Machine-learning estimates, not calculations

With ML-r2SCAN+rVV10, we obtain for a film of cubic YIr2 (100) on trigonal Sm2O2S (01-11) (remark: this method failed a lab check: work of separation) a work of separation W_sep of 1.55 J m-2.
Calculations on a film of tetragonal In (101) on cubic ZrRu (100) with ML-r2SCAN+rVV10 yield a work of separation W_sep of 3.64 J m-2.
Calculations on a film of trigonal Ta2C (0001) on cubic TmMg (100) with ML-r2SCAN+rVV10 yield a work of separation W_sep of 3.23 J m-2.
With ML-r2SCAN+rVV10, we obtain for a film of tetragonal CoPt (100) on hexagonal YGa2 (10-11) a work of separation W_sep of 3.52 J m-2.
Calculations on P63/mmc MoS2(0001) on Pnma CaZrO3(100) with ML-r2SCAN+rVV10 yield a work of separation W_sep of 0.45 J m-2.
Calculations on a film of tetragonal W2B (101) on tetragonal MnIr (112) with ML-r2SCAN+rVV10 yield a work of separation W_sep of 4.77 J m-2.
Calculations on a film of rhombohedral Pt3Te4 (0001) on hexagonal Ni3N (11-21) with ML-r2SCAN+rVV10 yield a work of separation W_sep of 1.68 J m-2.
Calculations on Sc (0001) in contact with MoN (0001) with ML-r2SCAN+rVV10 (remark: this method has passed no lab check, and failed one on pairs that react) yield a work of separation W_sep of 5.32 J m-2.
With ML-r2SCAN+rVV10, we obtain for a film of tetragonal CdSnAs2 (100) on tetragonal ThOTe (001) a work of separation W_sep of 0.38 J m-2.
With ML-r2SCAN+rVV10, we obtain for Ia-3 Pr2O3(100) on I4/mmm Ba4As2O(001) a work of separation W_sep of 1.18 J m-2.
With ML-r2SCAN+rVV10, we obtain for a film of trigonal ZrS2 (0001) on cubic K2S (111) a work of separation W_sep of 0.27 J m-2.
With ML-r2SCAN+rVV10, we obtain for a film of hexagonal PdTe (10-10) on hexagonal C (0001) a work of separation W_sep of 0.33 J m-2.
With ML-r2SCAN+rVV10, we obtain for Fd-3m LaNi2(111) on P63/mmc GaS(0001) (remark: this method failed a lab check: work of separation) a work of separation W_sep of 0.94 J m-2.
Calculations on Pm-3m YB6(110) on P-3m1 ZrTe2(0001) with ML-r2SCAN+rVV10 yield a work of separation W_sep of 0.77 J m-2.
With ML-r2SCAN+rVV10, we obtain for R-3m PdCoO2(0001) on P6/mmm LaGa2(0001) a work of separation W_sep of 5.21 J m-2.
With ML-r2SCAN+rVV10, we obtain for a film of cubic Cu15Si4 (110) on cubic Co (110) a work of separation W_sep of 4 J m-2.